Crystal, Space group, System, Method, Remark, Result
tetragonal Ge3O4, No. 135, oxygen monovacancy, ML-r2SCAN with HSE06 band edges, further charges may be stable, (1-/0) charge transition level above the VBM 2.16 eV
monoclinic V3Ru7O20, No. 13, -, ML-r²SCAN, -, rigidity modulus 103 GPa
monoclinic CoCaZnN2, No. 12, at a temperature of 300 K, ML-r²SCAN, -, isotopically pure lattice thermal conductivity 7.0 W/mK
calcium in aluminum at 800 K, -, -, ML-r²SCAN, -, ΔG_seg at grain boundaries -1.06 eV